Surrogate-model predictions

{"formula": "Pm-3m TmMg(110) on Pm-3n Nb3Te(110)", "xc": "ML-predicted r2SCAN+rVV10", "work of separation [J/m²]": 3.13}
{"formula": "Ir4Si5(001)/magnesium germanium arsenide (001) interface", "xc": "ML-predicted r2SCAN+rVV10", "remark": "this method failed a lab check: work of separation", "work of separation [J/m²]": 2.01}
{"formula": "calcium(001)/B-terminated aluminium diboride-type magnesium diboride (0001) interface", "xc": "ML-predicted r2SCAN+rVV10", "remark": "this method has passed no lab check, and failed one on pairs that react", "work of separation [J/m²]": 3.44}
{"formula": "platinum(100)/Mo3Te4(10-11) interface", "xc": "ML-predicted r2SCAN+rVV10", "work of separation [J/m²]": 2.06}
{"formula": "copper(001)/wurtzite-type gallium nitride (10−10) interface", "xc": "ML-predicted r2SCAN+rVV10", "remark": "this method failed its lab check", "work of separation [J/m²]": 2.05}
{"formula": "yttrium fluoride (010)/RbSmO2(10-14) interface", "xc": "ML-predicted r2SCAN+rVV10", "work of separation [J/m²]": 0.68}
{"formula": "P4/mmm FePt(100) on Pmmn RuB2(001)", "xc": "ML-predicted r2SCAN+rVV10", "work of separation [J/m²]": 3.67}
{"formula": "I4/mmm In(110) on Cmcm SrSn(111)", "xc": "ML-predicted r2SCAN+rVV10", "work of separation [J/m²]": 1.03}
{"formula": "Ta4AlC3(0001)/Ni3Sn4(100) interface", "xc": "ML-predicted r2SCAN+rVV10", "work of separation [J/m²]": 3.85}
{"formula": "P63/mmc Hf(0001) on I-42d CuGaS2(103)", "xc": "ML-predicted r2SCAN+rVV10", "remark": "this method failed a lab check: work of separation", "work of separation [J/m²]": 3.04}
{"formula": "Pnma Ni3B(010) on Fd-3m YNi2(111)", "xc": "ML-predicted r2SCAN+rVV10", "work of separation [J/m²]": 4.28}
{"formula": "Pm-3n Mo3Si(110) on P-43m Cu3NbS4(110)", "xc": "ML-predicted r2SCAN+rVV10", "remark": "this method failed a lab check: work of separation", "work of separation [J/m²]": 2.75}
{"formula": "nickel germanide (101)/arsenic(0001) interface", "xc": "ML-predicted r2SCAN+rVV10", "work of separation [J/m²]": 1.19}
{"formula": "copper germanide (100)/chromium(110) interface", "xc": "ML-predicted r2SCAN+rVV10", "work of separation [J/m²]": 3.32}
{"formula": "TmTl(110)/scandium tantalate (110) interface", "xc": "ML-predicted r2SCAN+rVV10", "remark": "this method failed a lab check: work of separation", "work of separation [J/m²]": 1.8}
{"formula": "lead(111)/LiZn(100) interface", "xc": "ML-predicted r2SCAN+rVV10", "work of separation [J/m²]": 1.33}
{"formula": "uranium trioxide (110)/magnesium germanium arsenide (001) interface", "xc": "ML-predicted r2SCAN+rVV10", "work of separation [J/m²]": 1.44}
{"formula": "Im-3m Nb(100) on P63/mmc MoS2(0001)", "xc": "ML-predicted r2SCAN+rVV10", "remark": "this method failed a lab check: work of separation", "work of separation [J/m²]": 2.13}
{"formula": "iridium(001)/tugarinovite-type tungsten dioxide (111) interface", "xc": "ML-predicted r2SCAN+rVV10", "remark": "this method has passed no lab check, and failed one on pairs that react", "work of separation [J/m²]": 2.45}
{"formula": "ditungsten carbide (101)/wurtzite copper(I) iodide (10-10) interface", "xc": "ML-predicted r2SCAN+rVV10", "remark": "this method failed a lab check: work of separation", "work of separation [J/m²]": 1.77}
{"formula": "scandium niobate (010)/indium niobate (010) interface", "xc": "ML-predicted r2SCAN+rVV10", "work of separation [J/m²]": 2.03}
{"formula": "Im-3m Cr(100) on P6/mmm ZrB2(10-11)", "xc": "ML-predicted r2SCAN+rVV10", "work of separation [J/m²]": 3.82}
{"formula": "silver(100)/NbPd3(112) interface", "xc": "ML-predicted r2SCAN+rVV10", "work of separation [J/m²]": 2.8}
{"formula": "indium bismuthide (102)/aluminum(100) interface", "xc": "ML-predicted r2SCAN+rVV10", "work of separation [J/m²]": 0.8}